Machine-learning estimates, not calculations

hexagonal InN(101̄0)/orthorhombic LaYO₃(110) junction by ML-r2SCAN+rVV10 → interface separation energy 1.32 J/m^2
hexagonal NbN(101̄2)/cubic CaS(100) junction by ML-r2SCAN+rVV10 (remark: this method failed a lab check: work of separation) → interface separation energy 1.76 J/m^2
tetragonal Ga₂AsP(100) [zincblende (110)]/tetragonal BiOI(001) junction by ML-r2SCAN+rVV10 → interface separation energy 0.19 J/m^2
P42/mnm MoO2(100) on Fm-3m Pd(111) by ML-r2SCAN+rVV10 → interface separation energy 1.69 J/m^2
Rh(111) bonded to CuAl2-type Ni₂B(112) by ML-r2SCAN+rVV10 (remark: this method has passed no lab check, and failed one on pairs that react) → work of interfacial separation per unit area 4.57 J/m^2
delafossite PtCoO₂(0001)/tetragonal AlInAs₂(100) [zincblende (110)] junction by ML-r2SCAN+rVV10 (remark: this method failed a lab check: work of separation) → interface separation energy 3.9 J/m^2
face-centered cubic Ac(110)/InSe(0001) [P6̄m2] junction by ML-r2SCAN+rVV10 (remark: this method failed a lab check: work of separation) → interface separation energy 1.87 J/m^2
Re(0001) bonded to Y-terminated aluminium diboride-type YB₂(112̄1) by ML-r2SCAN+rVV10 (remark: this method has passed no lab check, and failed one on pairs that react) → work of interfacial separation per unit area 2.57 J/m^2
rhombohedral MoB₂(011̄2)/hexagonal LaCu₂(101̄0) junction by ML-r2SCAN+rVV10 → interface separation energy 3.45 J/m^2
orthorhombic RuB₂(001)/orthorhombic V₂B₃(010) junction by ML-r2SCAN+rVV10 → interface separation energy 5.15 J/m^2
cubic FeSi(110)/orthorhombic PtO₂(100) junction by ML-r2SCAN+rVV10 → interface separation energy 4.21 J/m^2
P63mc BeO(0001)A on P6322 BaAl2O4(0001) by ML-r2SCAN+rVV10 → interface separation energy 3.27 J/m^2
orthorhombic CaAg(001)/cubic Ge(110) junction by ML-r2SCAN+rVV10 (remark: this method failed a lab check: work of separation) → interface separation energy 1.98 J/m^2
Sc(0001) bonded to FeB-type ZrSi(111) by ML-r2SCAN+rVV10 (remark: this method has passed no lab check, and failed one on pairs that react) → work of interfacial separation per unit area 3.03 J/m^2
orthorhombic V₂B₃(010)/C49 HfGe₂(010) junction by ML-r2SCAN+rVV10 → interface separation energy 3.97 J/m^2
hexagonal Ta₄AlC₃(0001)/tetragonal TiAl₃(112) junction by ML-r2SCAN+rVV10 → interface separation energy 4.12 J/m^2